Estimates for ideal, clean interfaces

{"compound": "Pt (111) on a ZrC (110) (rock salt type) substrate", "method": "estimated r2SCAN+rVV10", "remark": "this method has passed no lab check, and failed one on pairs that react", "work of separation (WoS) [J/m²]": 4.9}
{"compound": "Pd (001) on a LaPO₄ (001) (monazite type) substrate", "method": "estimated r2SCAN+rVV10", "remark": "this method failed a lab check: a work of adhesion's change between two substrates", "work of separation (WoS) [J/m²]": 0.9}
{"compound": "cubic Co₂MnSi (110) with a cubic Mo₃Ga (110) overlayer", "method": "estimated r2SCAN+rVV10", "work of interfacial separation [J/m²]": 4.4}
{"compound": "orthorhombic Fe₃Al₂Si₄ (010) with a cubic YB₆ (110) overlayer", "method": "estimated r2SCAN+rVV10", "work of interfacial separation [J/m²]": 3}
{"compound": "F-43m GaN(110) on P-4m2 HgCdTe2(112) [zincblende (110)]", "method": "estimated r2SCAN+rVV10", "work of interfacial separation [J/m²]": 0.9}
{"compound": "orthorhombic BiGaO₃ (010) with a monoclinic Pd₅B₂ (100) overlayer", "method": "estimated r2SCAN+rVV10", "remark": "this method failed a lab check: work of separation", "work of interfacial separation [J/m²]": 1.3}
{"compound": "cubic Ti₃AlN (110) with a tetragonal In (110) overlayer", "method": "estimated r2SCAN+rVV10", "work of interfacial separation [J/m²]": 3}
{"compound": "cubic LaPt₂ (110) with a trigonal PtSe₂ (0001) overlayer", "method": "estimated r2SCAN+rVV10", "work of interfacial separation [J/m²]": 1.4}
{"compound": "orthorhombic SrBi₂Ta₂O₉ (100) with a tetragonal AlGaAs₂ (100) [zincblende (110)] overlayer", "method": "estimated r2SCAN+rVV10", "work of interfacial separation [J/m²]": 1.3}
{"compound": "tetragonal NaMgAs (001) with a TaN (101̄0) [P6̄m2] overlayer", "method": "estimated r2SCAN+rVV10", "remark": "this method failed a lab check: work of separation", "work of interfacial separation [J/m²]": 0.6}
{"compound": "Pm-3m Ba3SnO(110) on Pm-3n Nb3Te(100)", "method": "estimated r2SCAN+rVV10", "work of interfacial separation [J/m²]": 1.3}
{"compound": "cubic LaCd (110) with a cubic VN (100) overlayer", "method": "estimated r2SCAN+rVV10", "work of interfacial separation [J/m²]": 1.8}
{"compound": "orthorhombic CaNb₂O₆ (100) with a hexagonal MgMoN₂ (0001) overlayer", "method": "estimated r2SCAN+rVV10", "work of interfacial separation [J/m²]": 3.2}
{"compound": "SiO₂ (001) [P4₁2₁2] with a monoclinic TaAs₂ (201̄) overlayer", "method": "estimated r2SCAN+rVV10", "remark": "this method failed a lab check: work of separation", "work of interfacial separation [J/m²]": 1.2}
{"compound": "Tl (0001) on a ReO₃ (110) (rhenium trioxide type) substrate", "method": "estimated r2SCAN+rVV10", "remark": "this method has passed no lab check, and failed one on pairs that react", "work of separation (WoS) [J/m²]": 0.7}
{"compound": "orthorhombic CoAsS (010) with a monoclinic MgGeO₃ (110) overlayer", "method": "estimated r2SCAN+rVV10", "work of interfacial separation [J/m²]": 0.4}
{"compound": "Cmcm Y3Ge4(001) on P42/mnm CoF2(100)", "method": "estimated r2SCAN+rVV10", "remark": "this method failed a lab check: work of separation", "work of interfacial separation [J/m²]": 1.7}
{"compound": "Cmcm Pd3Te2(010) on P63/mmc Nb2AlC(0001)", "method": "estimated r2SCAN+rVV10", "work of interfacial separation [J/m²]": 3.6}
{"compound": "cubic Fe₃O₄ (100) with a cubic Ac (100) overlayer", "method": "estimated r2SCAN+rVV10", "work of interfacial separation [J/m²]": 2.3}
{"compound": "tetragonal AuBr (001) with a TiSi₂ (001) [Fddd] overlayer", "method": "estimated r2SCAN+rVV10", "remark": "this method failed a lab check: work of separation", "work of interfacial separation [J/m²]": 0.7}
{"compound": "Pm-3m YPd3(110) on Pbam PbZrO3(001)", "method": "estimated r2SCAN+rVV10", "remark": "this method failed a lab check: work of separation", "work of interfacial separation [J/m²]": 1.8}
{"compound": "Hf (0001) on a LaPO₄ (001) (monazite type) substrate", "method": "estimated r2SCAN+rVV10", "remark": "this method failed a lab check: a work of adhesion's change between two substrates", "work of separation (WoS) [J/m²]": 1.4}
{"compound": "cubic LuNiSb (100) with a cubic TiIr₃ (100) overlayer", "method": "estimated r2SCAN+rVV10", "remark": "this method failed a lab check: work of separation", "work of interfacial separation [J/m²]": 3.8}
{"compound": "rhombohedral CuAlO₂ (011̄2) with a tetragonal InGaAs₂ (100) [zincblende (110)] overlayer", "method": "estimated r2SCAN+rVV10", "work of interfacial separation [J/m²]": 0.8}